Surrogate-model predictions

Task: estimate the surrogate HSE06 result for interstitial O with an extra Ni atom between lattice sites as its nearest neighbour in 4H-SiC (P63mc).
Answer: binding energy (attraction positive) for Ni_i(0) + O_i(0) → Ni_i–O_i(0) 1.17 eV

Q: What does ML-estimated HSE06 give for substitutional Mg on the Zn site and a vacancy left by a missing S atom side by side in zinc-blende ZnS?
A: The binding energy associated with Mg_Zn(0) + v_S(+2) → Mg_Zn–v_S(+2) is 0.07 eV.

Q: What does ML-predicted HSE06 give for one Sc atom in place of a host Al atom adjacent to the Ni_i defect in wurtzite AlN?
A: The reaction energy gain for Sc_Al(0) + Ni_i(+1) → Sc_Al–Ni_i(+1) is 0.24 eV.

Q: What does ML-HSE06 give for the Ba-on-Zr substitution paired with Hf occupying one Zr site at nearest-neighbour distance in monoclinic ZrO2?
A: The binding energy (positive if they attract) (Ba_Zr(+2) + Hf_Zr(0) → Ba_Zr–Hf_Zr(+2)) is -0.06 eV.

Task: estimate the surrogate r2SCAN result for Sc on Zn moving with a neighbouring V_Zn, q = -1 in ZnSe (F-43m) (zinc-blende).
Answer: migration enthalpy 1.47 eV

Task: estimate the surrogate HSE06 result for the nearest-neighbour configuration of a single Mn interstitial and Ti on the Mg sublattice in rock-salt MgO.
Answer: binding energy of the pair in charge state +1 0.75 eV

Q: What does ML-HSE06 give for F substituting for O paired with Nb replacing a Hf atom in monoclinic HfO2?
A: The complex binding energy with E_F at the host's own trapped hole's level is -0.31 eV.

Q: What does surrogate r2SCAN give for vacancy-mediated palladium diffusion in TiC (Fm-3m) (rock-salt, on Ti's site, paired with a vacancy of Ti)?
A: The diffusion barrier is 4.77 eV.

Task: estimate the surrogate HSE06 result for an extra, interstitial potassium atom beside a F_i interstitial in zinc-blende GaP (remark: shallow levels aren't counted).
Answer: +2/0 level, VBM-referenced 0.05 eV

Task: estimate the ML-r2SCAN result for F_Ni + V_Ni complex in NiSi (Pnma) (orthorhombic).
Answer: long-range migration barrier 1.86 eV

Task: estimate the ML-estimated HSE result for F on O's site next to interstitial vanadium (V, which isn't a vacancy) in beta-Ga2O3 (C2/m).
Answer: complex binding energy (EF at the CBM, isolated defects minus complex) 0.14 eV

Task: estimate the ML-HSE06 result for the Ge vacancy next to a Cl atom at an interstitial site in diamond-cubic Ge (Fd-3m) (remark: shallow levels aren't counted).
Answer: E_C − ε(0/-1) 0.55 eV

Q: What does estimated HSE06 give for Ta interstitial in the +3 charge state in SnO (tetragonal)?
A: The migration barrier is 1.4 eV.

Q: What does ML-predicted HSE06 give for vacancy-assisted Y on B sites (with V_B) in charge state -3 in BN (F-43m) (zinc-blende)?
A: The hopping barrier for long-range diffusion is 3.78 eV.

Q: What does estimated HSE06 give for one O atom in an interstitial position and the K_i defect side by side in α-quartz SiO2?
A: The binding energy with pair and constituents neutral is 5.04 eV.

Q: What does estimated HSE06 give for Ta substituting for Be paired with an extra, interstitial Fe atom in wurtzite BeO?
A: The fixed-charge binding energy (q = -3) is 1.56 eV.

Q: What does ML-estimated HSE06 give for the 1NN complex of Be substituting for In with Na occupying one In site in In0.5Ga0.5As, with In and Ga in alternate (001) planes (the real alloy is mostly random) (remark: shallow levels aren't counted)?
A: The transition level for -2/-3 relative to the VBM is 0.58 eV.

Q: What does ML-predicted HSE06 give for the nearest-neighbour pair of an interstitial Li atom and S on the O sublattice in Cu2O (Pn-3m)?
A: The binding energy of the complex formed via S_O(0) + Li_i(0) → S_O–Li_i(0) is -0.01 eV.

Task: estimate the surrogate HSE06 result for the nearest-neighbour pair of a single Na atom replacing Zn and one Sr atom in place of a host Zn atom in wurtzite ZnO (remark: shallow levels aren't counted).
Answer: 0/-1 charge-state transition energy above the VBM 0.2 eV

Task: estimate the ML-predicted HSE06 result for substitutional Ga on the W sublattice next to a N interstitial in 2H-WSe2 (P63/mmc).
Answer: binding energy evaluated at the conduction band's bottom 0.32 eV

Task: estimate the ML-estimated HSE06 result for the C_N-N_i pair in wurtzite GaN.
Answer: binding energy when E_F lies at the valence band's top 3.4 eV

Task: estimate the ML-estimated HSE06 result for the La_In-V_In pair in InGaZnO4 (P2/m) (an ordered alloy).
Answer: binding energy (positive if they attract) (La_In(0) + v_In(0) → La_In–v_In(0)) 0.57 eV

Q: What does ML-estimated HSE06 give for Mg on Ge's site next to interstitial H in alpha-quartz GeO2?
A: The binding energy, neutral complex from neutral partners is 4.52 eV.

Q: What does ML-estimated HSE06 give for a single O interstitial and C at an interstitial site on neighbouring sites in α-Al2O3 (R-3c) (remark: shallow levels aren't counted)?
A: The ε(-2/-4) referenced to the valence band edge is 6.11 eV.

Task: estimate the estimated HSE06 result for the Sb_Si-Ta_Si complex in SiGe, ordered as zinc blende (the real alloy is random) (remark: shallow levels aren't counted).
Answer: transition level for +2/+1 relative to the VBM 0.46 eV

Q: What does ML-predicted HSE06 give for a C_Si substitution next to interstitial iron in β-Si3N4 (remark: shallow levels aren't counted)?
A: The location of ε(0/-1) above the valence band edge is 3.41 eV.

Q: What does estimated HSE06 give for one Na atom in place of a host In atom immediately neighbouring one Nb atom in place of a host In atom in cubic InP (F-43m)?
A: The neutral binding energy is 2.54 eV.

Task: estimate the ML-estimated HSE06 result for rhenium substituting for lanthanum next to a vacant oxygen site in hexagonal La2O3 (remark: shallow levels aren't counted).
Answer: charge transition level (+1/0) below the conduction band minimum 1.32 eV

Q: What does estimated r2SCAN give for interstitial Ti atoms in the 0 charge state in Si2N2O (orthorhombic)?
A: The migration barrier is 0.74 eV.

Task: estimate the ML-estimated HSE06 result for the first-neighbour pair formed by a single Se atom replacing Si and a single Sr atom replacing Si in diamond cubic Si (Fd-3m).
Answer: association energy for Se_Si(+1) + Sr_Si(-1) → Se_Si–Sr_Si(0) 2.39 eV

Task: estimate the surrogate HSE06 result for Be_B with a neighbouring V_B in charge state 0 in BAs (zinc-blende).
Answer: migration barrier 3.66 eV

Task: estimate the ML-estimated HSE result for silicon on the oxygen site adjacent to interstitial vanadium in rutile O<sub>2</sub>Ti (P4<sub>2</sub>/mnm).
Answer: E<sub>bind</sub> (neutral defects, positive if bound) 1.15 eV